Machine-learning estimates, not calculations

P on O's site next to interstitial F in bixbyite In2O3 (Ia-3) was studied in ML-estimated HSE06, where its defect-pair binding energy for P_O(+3) + F_i(-1) → P_O–F_i(+2) equals 1.39 eV.
A Ga atom occupying a Si site next to K at a Si site in β-Si3N4 was studied in ML-estimated HSE06, where its binding energy (positive if they attract) (Ga_Si(-1) + K_Si(-2) → Ga_Si–K_Si(-3)) equals -0.75 eV.
A complex of the Cu interstitial and substitutional C on the O site at nearest-neighbour separation in orthorhombic Si2N2O was studied in ML-predicted HSE06, where its binding energy associated with C_O(-2) + Cu_i(+1) → C_O–Cu_i(-1) equals 2.86 eV.
Within estimated HSE06, substitutional P on the O sublattice beside Mg substituting for Ga in β-Ga2O3 is found to have a binding energy for Mg_Ga(-1) + P_O(0) → Mg_Ga–P_O(-1) of -0.26 eV.
Within estimated HSE06, the 1NN complex of substitutional Cl on the C site with one Cl atom in place of a host C atom in 4H-SiC is found to have a fixed-charge binding energy (q = -1) of 0.93 eV.
Within estimated HSE06, a missing N atom beside the N vacancy in wurtzite AlN is found to have a binding energy of the complex formed via v_N(-1) + v_N(0) → v_N–v_N(-1) of 1.25 eV.
Within estimated HSE06, interstitial K next to interstitial O in monoclinic HfO2 is found to have a binding energy for E_F pinned at mid-gap of 0.99 eV.
The first-neighbour pair formed by La substituting for Zr and a vacant Zr site in monoclinic ZrO2 (P21/c) was studied in ML-HSE06, where its binding energy for La_Zr(-1) + v_Zr(0) → La_Zr–v_Zr(-1) equals 0.88 eV.
Within ML-HSE06, P substituting for O paired with one Cl atom in an interstitial position at nearest-neighbour distance in antiferrodistortive SrTiO3 is found to have a binding energy (positive if they attract) (between neutral defects) of 0.5 eV.
Within estimated HSE06, interstitial Mn next to interstitial Na in diamond cubic Si (Fd-3m) is found to have a binding energy for all-neutral constituents of 0.35 eV.
Within surrogate HSE06, substitutional Cu on the Zn sublattice paired with Sr on the Zn site in wurtzite ZnO is found to have a binding energy (positive if they attract) (Fermi level at the valence band's top) of 0.14 eV.
Within ML-estimated HSE06, substitutional F on the P site in the first coordination shell of Zn on the In sublattice in zinc-blende InP is found to have a binding energy with pair and constituents neutral of 1.68 eV.
Within estimated HSE06, Ca at a site normally held by Si paired with Sb occupying one Si site at nearest-neighbour distance in zinc-blende SiGe (F-43m) (an ordered alloy) is found to have a neutral complex dissociation energy of 1.08 eV.
The B_Hf-Cu_i pair in HfZrO4 (Pc) (an ordered alloy) was studied in ML-predicted HSE06, where its binding energy of the complex formed via B_Hf(-1) + Cu_i(-1) → B_Hf–Cu_i(-2) equals 1.57 eV.
Within estimated HSE06, a single N vacancy with Cl occupying one N site as its nearest neighbour in h-BN (P63/mmc) is found to have a binding energy at E_F = mid-gap of 1.19 eV.
A nearest-neighbor pair of Nb substituting for Zn and Cl in place of one Se atom in zinc-blende ZnSe (F-43m) was studied in estimated HSE06, where its association energy for Cl_Se(+1) + Nb_Zn(-1) → Cl_Se–Nb_Zn(0) equals 0.83 eV.
Zn on the W sublattice in the first coordination shell of Al on the W sublattice in 2H-WS2 (P63/mmc) was studied in surrogate HSE06, where its pair binding energy for a Fermi level at the valence band's top equals 0.57 eV.
Ba replacing a Ga atom next to substitutional Ta on the Ga sublattice in wurtzite GaN was studied in surrogate HSE06, where its complex binding energy with E_F at the valence band's top equals -0.1 eV.
Within ML-predicted HSE06, the La-on-Mo substitution immediately neighbouring In at a site normally held by Mo in bulk 2H-MoS2 is found to have a binding energy of the complex formed via In_Mo(-1) + La_Mo(0) → In_Mo–La_Mo(-1) of 0.79 eV.
Within estimated HSE06, the V_Si defect paired with Ba at a site normally held by Si at nearest-neighbour distance in α-quartz SiO2 (P3221) is found to have a neutral-state association energy of 4.95 eV.
Within estimated HSE06, the Ga_B-Na_B complex in cubic BAs (F-43m) is found to have a binding energy of the pair in charge state -2 of -0.06 eV.
Within ML-predicted HSE06, Ca in place of one Al atom next to S substituting for O in α-Al2O3 is found to have a stabilization energy of the pair in Ca_Al(+1) + S_O(+4) → Ca_Al–S_O(+5) of 2.97 eV.
Lanthanum in place of one germanium atom next to titanium replacing a germanium atom in rutile GeO2 was studied in ML-predicted HSE06, where its binding energy of the complex formed via La_Ge(-1) + Ti_Ge(0) → La_Ge–Ti_Ge(-1) equals 0.16 eV.
A nearest-neighbor pair of a H atom at an interstitial site and Se substituting for O in bromellite (BeO) was studied in ML-estimated HSE06, where its binding energy for Se_O(+1) + H_i(+1) → Se_O–H_i(+2) equals -0.47 eV.
Within ML-predicted HSE06, a nearest-neighbor pair of a Mn_i interstitial and Cl in place of one Te atom in zinc-blende CdTe is found to have a binding energy (positive if they attract) (Cl_Te(+1) + Mn_i(+1) → Cl_Te–Mn_i(+2)) of -0.03 eV.
A complex of Cu substituting for Ga and Mg substituting for Ga in zinc-blende GaAs was studied in ML-estimated HSE06, where its binding energy (attraction positive) for Cu_Ga(0) + Mg_Ga(-1) + h⁺ → Cu_Ga–Mg_Ga(0) equals 0.16 eV.
The F_O substitutional defect and an interstitial N atom on neighbouring sites in rock-salt MgO was studied in surrogate HSE06, where its binding energy (positive if they attract) (Fermi level at mid-gap) equals 1.06 eV.
Within ML-estimated HSE06, the As-on-Ge substitution as a nearest neighbour of a single Cu interstitial in diamond-cubic Ge is found to have a binding energy (positive if they attract) (As_Ge(+1) + Cu_i(+1) + 2 e⁻ → As_Ge–Cu_i(0)) of 0.1 eV.
Within estimated HSE06, Mg occupying one Ga site in the first coordination shell of Ga substituting for Zn in crystalline InGaZnO4, with Ga and Zn ordered in rows is found to have a complex binding energy with E_F at the conduction band's bottom of 0.42 eV.
The nearest-neighbour configuration of an extra C atom between lattice sites and one P atom in place of a host O atom in hexagonal La2O3 was studied in ML-HSE06, where its complex binding energy for total charge +1 equals 1.96 eV.
Within ML-predicted HSE06, the Be_W-Re_W complex in 2H-WSe2 (P63/mmc) is found to have a binding energy of the complex formed via Be_W(-3) + Re_W(0) → Be_W–Re_W(-3) of 1.12 eV.